Estimated by a model fitted to DFT

Q: What does surrogate HSE06 hybrid DFT give for the Fe_i–Zn_Si complex in elemental silicon-I?
A: The E_bind (isolated defects minus complex) for (Zn_Si-Fe_i)[+1] formed from Zn_Si[0] + Fe_i[+1] is 1.14 eV.

Task: estimate the ML-estimated HSE06 hybrid DFT result for the complex formed by vanadium at an interstitial site and Li at an interstitial site in cuprite (red copper oxide).
Answer: E_bind (isolated defects minus complex) for (Li_i-vanadium_i)[0] formed from Li_i[0] + vanadium_i[0] 0.81 eV

Q: What does surrogate HSE06 hybrid DFT give for the K_i–Zn_W complex in tungstenite (tungsten(IV) sulfide) [P63/mmc]?
A: The E_bind (isolated defects minus complex) for Fermi level at the conduction band minimum is 1.52 eV.

Q: What does ML-HSE06 hybrid DFT give for Li on Si's site next to Y on Si's site in Si2N2O [Cmc21]?
A: The E_bind (isolated defects minus complex) for (Li_Si-Y_Si)[0] formed from Li_Si[0] + Y_Si[0] is 1.84 eV.